Surrogate-model predictions

silicon, one Ge atom in place of a host Si atom next to one Ag atom in place of a host Si atom; ML-estimated HSE06 (remark: shallow levels aren't counted); transition level for +1/0 relative to the VBM 0.19 eV
monoclinic ZrO2 (space group P21/c), Ba_Zr-Be_Zr pair; ML-predicted HSE06; binding energy with pair and constituents neutral 2.4 eV
wurtzite AlN, Fe_Al-P_N complex; estimated HSE06; binding energy (positive if they attract) (Fe_Al(0) + P_N(+2) → Fe_Al–P_N(+2)) 1.12 eV
α-quartz SiO2, Al replacing a Si atom next to substitutional Na on the Si sublattice; surrogate HSE06; complex binding energy, Al_Si(-1) + Na_Si(+1) → Al_Si–Na_Si(0) 1.88 eV
wurtzite GaN, Sr_Ga substitution paired with a Li_i interstitial; estimated HSE06; reaction energy gain for Sr_Ga(-1) + Li_i(+1) → Sr_Ga–Li_i(0) 0.66 eV
SiC (space group F-43m), Ca substituting Si and migrating via a Si vacancy [0], 3C; surrogate r2SCAN; migration barrier 5.15 eV
hexagonal lanthana, vanadium diffusing interstitially, charge state +3; ML-estimated r2SCAN; migration barrier 1.57 eV
bixbyite In2O3, F on O's site next to Li on In's site; surrogate HSE06; complex binding energy for total charge +1 0.75 eV
rock-salt MgO, Co interstitial with charge +2; ML-estimated r2SCAN; energy barrier for diffusion (excluding formation) 0.56 eV
zircon-type HfSiO4, V_Hf defect with one La atom in place of a host Hf atom as its nearest neighbour; surrogate HSE06 (remark: shallow levels aren't counted); -1/-3 level, VBM-referenced 2.02 eV
ZnO (space group P63mc), Ge migration by the vacancy mechanism, wurtzite, on Zn's site, paired with a vacancy of Zn, charge 0; ML-estimated r2SCAN; hopping barrier for long-range diffusion 1.7 eV
β-Si3N4 (space group P63/m), substitutional Sn on the Si site adjacent to S substituting for N; ML-predicted HSE06 (remark: shallow levels aren't counted); E(-1/-3) − E_VBM 5.49 eV
monoclinic HfO2, W on the Hf sublattice paired with Ta occupying one Hf site at nearest-neighbour distance; ML-estimated HSE06; association energy for Ta_Hf(0) + W_Hf(0) → Ta_Hf–W_Hf(0) 0.11 eV
GaSb, interstitially diffusing Br, q = +1, zinc-blende; ML-HSE06; migration energy 1.14 eV
Y3Al5O12 (space group Ia-3d), C(i), q = +2, garnet; estimated r2SCAN; rate-limiting migration barrier 1.25 eV
cubic GaAs, Y at a site normally held by Ga immediately neighbouring As on the Ga sublattice; ML-HSE06 (remark: shallow levels aren't counted); depth of the +2/+1 level below the CBM 0.87 eV
h-BN (space group P63/mmc), Ni_i defect paired with the Si-on-B substitution at nearest-neighbour distance; ML-estimated HSE06 (remark: shallow levels aren't counted); ε(+1/0) above the valence band maximum 3.21 eV
α-Al2O3 (space group R-3c), Mo at an Al site beside an In_Al substitution; estimated HSE06 (remark: shallow levels aren't counted); -1/-2 charge-state transition energy above the VBM 7.37 eV
ZrSiO4 (space group I41/amd), substitutional Sc on the Zr site and one Zn atom in place of a host Si atom on neighbouring sites; ML-predicted HSE06 (remark: shallow levels aren't counted); distance of the -2/-3 level below the conduction band 4.3 eV
HfZrO4 (space group Pc), B on Hf's site next to Si on Zr's site, an ordered alloy; estimated HSE06 (remark: shallow levels aren't counted); position of the 0/-1 level above the VBM 1.23 eV
sinoite (Si2N2O), Si-site Al adjacent to the vanadium interstitial; ML-HSE06; binding energy Eb ((Al_Si–vanadium_i)^{+} formed from Al_Si^{-} + vanadium_i^{2+}, positive means attraction) 1.98 eV
ZnTe (space group F-43m), C interstitial carrying total charge -1, zinc-blende; ML-estimated r2SCAN; long-range migration barrier 0.57 eV
zinc-blende BAs, Zn_B-Be_i pair; estimated HSE06 (remark: shallow levels aren't counted); E(+1/-1) − E_VBM 0.26 eV
rhombohedral LaAlO3 (space group R-3c), K at a site normally held by Al as a nearest neighbour of the Na_i defect; estimated HSE06; complex binding energy for total charge +1 0.44 eV
crystalline InGaZnO4, with Ga and Zn ordered in rows, Te substituting for O next to the In vacancy; ML-predicted HSE06; equilibrium binding energy at the valence band's top 5.87 eV
anatase TiO2 (space group I41/amd), fluorine in place of one oxygen atom paired with tellurium at an oxygen site; ML-HSE06 (remark: shallow levels aren't counted); +7/+5 level, VBM-referenced 1.36 eV
rutile SnO2 (space group P42/mnm, No. 136), Sb-for-Sn substitution neighboring vanadium at an interstitial site; ML-predicted DFT-HSE06; E_b ((Sb_Sn-vanadium_i)• formed from Sb_Sn• + vanadium_i×, positive = bound) 0.14 eV
TaN (space group P-6m2), Au hopping via vacancies, WC-type, on N's site, paired with a vacancy of N; estimated r2SCAN; migration barrier 4.73 eV
LiTaO3, interstitially diffusing Cu with charge 0, rhombohedral; estimated r2SCAN; diffusion barrier 0.8 eV